ML estimates for possibly hypothetical materials (not first-principles results):

At the ML-PBE0 level, post-perovskite CaPtO3 shows an ε_s of 11.3.
At the ML-r2SCAN and r2SCAN+rVV10 level, orthorhombic Rb2Ni3Se4 (rubidium nickel selenide) (Fmmm) shows an ε_s of 9.3.
According to ML-r2SCANh, tetragonal lutetium orthotantalate (LuTaO4) (I41/amd) has an ε_s of 12.9.
At the ML-r2SCAN+rVV10 level, hexagonal KCa2Br5 (potassium calcium bromide) (P63/m) shows an ε_s of 7.1.
At the ML-r2SCAN and r2SCAN+rVV10 level, SrAu2SiSe4 (I222) shows an ε_s of 14.2.
According to ML-r2SCAN and r2SCAN+rVV10, rhombohedral RbLaTeSe (R3m) has an ε_s of 11.6.
At the ML-r2SCAN meta-GGA level, monoclinic Be3O2Se (Cc) shows an ε_s of 7.7.
At the ML-r2SCAN meta-GGA level, monoclinic Sr2CeThAs4 (strontium cerium thorium arsenide) (C2/m) shows an ε_s of 30.0.
At the ML-r2SCAN and r2SCAN+rVV10 level, monoclinic Al2In2Te2As2S7 (Cc) shows an ε_s of 13.8.
At the ML-r2SCAN and r2SCAN+rVV10 level, Ag2BeSiS4 (I-4) shows an ε_s of 8.2.
At the ML-r2SCAN meta-GGA level, trigonal beryllium dihydride (BeH2) (P3121) shows an ε_s of 5.44.
At the ML-r2SCAN meta-GGA level, C9H4BrNS3 (C2/c) shows an ε_s of 4.64.